To the reader: each result here is what a machine-learned model estimates the named functional would give, not a calculation or measurement. Some random noise has been added.

Q: What is the ML-predicted r2SCAN segregation energy (minimum dopant energy over interface sites minus its energy within the semiconductor) for a substitutional Sb atom at the boundary between Si(110) and a film of GdSi2 (remark: an idealized interface)? A: -1.2 eV.
Here the segregation energy (minimum dopant energy over interface sites minus its energy within the semiconductor) for the Ta (bcc)/Si(110) interface with one As atom in place of a host Si atom (remark: an idealized interface) is given by ML-predicted r2SCAN as -0.69 eV.
We consider the Ru interstitial at the boundary between Si(001) and a film of BaSi (remark: an idealized interface), for which the ML-predicted r2SCAN segregation energy per dopant atom is about -0.6 eV.
Based on ML-predicted r2SCAN, the energy of segregation (dopant at the optimal interface site minus dopant in the semiconductor) for vanadium at an interstitial site sitting between the Yb3Ge5 (AlB2 type with ordered vacancies) film and the Si(111) surface (remark: an idealized interface) is estimated at -1.0 eV.
With the ML-predicted r2SCAN functional, the interface segregation energy for one B atom in place of a host Ge atom in the interfacial region of TiNiGa/Ge(110) (remark: an idealized interface) works out to -0.90 eV.
ML-predicted r2SCAN predicts the minimum segregation energy (interface minus semiconductor interior, at the most favourable site) for substitutional N at the buried interface of VGe2-covered Si(110) (remark: an idealized interface) to be -2.3 eV.
For an interstitial Mn atom at the interface that Si(001) forms with CaAl2 (remark: an idealized interface), the best-site segregation energy expected from ML-predicted r2SCAN is -1.24 eV.
The entry for N on a host lattice site placed at the amorphous La2O3-on-Ge(001) interface (remark: an idealized interface; a learned potential made the glass) records the ML-predicted r2SCAN interface segregation energy (lowest-energy interface site minus semiconductor bulk site) as -1.8 eV.
According to ML-predicted r2SCAN, the segregation energy (dopant energy at the best interface site minus that inside the semiconductor) for an extra Pd atom between lattice sites at the plane of contact between NiAs2 and Si(001) (remark: an idealized interface) equals about -1.3 eV.
ML-predicted r2SCAN puts the interface segregation energy for the N interstitial located at the Si(001)/ScPt3 boundary (remark: an idealized interface) at -1.9 eV.
When interstitial Zn where La meets Ge(001) (remark: an idealized interface) is treated with ML-predicted r2SCAN, the segregation energy per atom (most stable interface position minus a position inside the semiconductor) is -3.0 eV.
